ML estimates for materials that may not exist (not calculations):

CaLaInSn2 [C2/m] by ML-r2SCAN -> lowest Drude plasma frequency 1.7 eV
PuAs2O6F2 [C2/m] by ML-r²SCAN+rVV10 -> gap to the next-higher conduction band in the same spin channel 0.1 eV
Na2RuTeO6 [R3], neutral oxygen vacancy (V_O) by ML-HSE06 -> vacancy-induced Δμ_tot 0.01 Bohr magnetons
Ba3Pb4Ge2 [P-3m1] by ML-r2SCAN -> optical reflectivity R at 550 nm 52 %